These calculated values have been blurred a little, so none is exact.

In the case of O_P-Mg_Ga in zinc blende GaP (F-43m), the (-/2-) charge transition level above the VBM from approximate DFT-r2SCAN is 1.5 eV.
For Mo on W's site next to N on S's site in 2H-WS2 (P63/mmc), we find the approximate DFT-HSE06 (0/-) charge transition level above the VBM to be -0.15 eV.
Our approximate DFT-r2SCAN estimate of the (4+/3+) charge transition level above the VBM for N_O-Al_Zr in baddeleyite (ZrO2) (remark: Al_Zr–N_O(+4) has rearranged away from the named sites) is 0.11 eV.
Note that the approximate PBE0 (5+/4+) charge transition level above the VBM for N_O-Ca_La in rhombohedral LaAlO3 (R-3c) (remark: Ca_La–N_O(+5) may not be converged) is -0.11 eV.
